Source of all values: a machine-learned model estimating the named method's output, not calculations or measurements. Some random noise has been added.

What does surrogate r2SCAN+rVV10 give for the relaxed work of separation (cost per unit area of detaching the film, with the impurity on the more favourable face) of the Ti(0001)/rock salt-type HfC(001) junction incorporating 5.6e14 N atoms per square centimetre (remark: this method has passed no lab check, and failed one on pairs that react)? about 2.8 J/m2.
In the surrogate r2SCAN+rVV10 description of the Ru(0001)/HfO2(001) (tetragonal zirconia type) stack with 9.2 C atoms per square nanometre between the layers (remark: this method failed a lab check: a work of adhesion's change between two substrates), the impurity-modified work of separation is about 1.1 J/m2.
For Zn(0001) on TiO2(110) (rutile type) with 9.1e14 atoms/cm² of C where the two meet (remark: this method failed a lab check: a work of adhesion's change between two substrates), the relaxed separation work (lower of the values for leaving the impurity on the film or on the substrate) at the surrogate r2SCAN+rVV10 level of theory is 1.12 J/m2.
Based on surrogate r²SCAN, the separation energy per unit area (after relaxation, impurity kept on the side that minimizes the energy) for Ni(001)/X2 oxyorthosilicate-type Y2SiO5(-111) with 11.9 atoms of C per square nanometre between film and substrate (remark: not checked against measurements) is estimated at about 0.98 J/m2.
Surrogate r²SCAN predicts the work of separation after relaxation for Sr(111) deposited over Si at 1/4 monolayer coverage on N-terminated ε-Fe2N-type Ta2N(-12-11) (remark: not checked against measurements) to be about 1.7 J/m2.
Entry for the Au(111)/zircon-type YVO4(100) junction incorporating 1.00 ML of S (remark: this method failed a lab check: a work of adhesion's change between two substrates): surrogate r2SCAN+rVV10 interfacial work of separation = about 0.4 J/m2.
Surrogate r2SCAN+rVV10 predicts the work of separation (relaxed separated slabs minus the joined interface, per unit area, with the impurity on its preferred side) for MnP-type NiSi(011) coated with Bi(0001), with 9.8 atoms/nm² of Ti at the boundary (remark: this method has passed no lab check, and failed one on pairs that react) to be 2.2 J/m2.
[surrogate r²SCAN] The relaxed separation work (lower of the values for leaving the impurity on the film or on the substrate) for the Pd(111)/ζ-Fe2N-type Mo2C(101) interface after the addition of 9.4 N atoms per square nanometre (remark: not checked against measurements) is about 1.7 J/m2.
If you need the relaxed work of adhesion for Sr-terminated cubic perovskite-type SrMoO3(001) coated with In(101), with H at a dose of 8.9e14 cm^-2 at the boundary (remark: this method has passed no lab check, and failed one on pairs that react), surrogate r2SCAN+rVV10 gives about 0.9 J/m2.
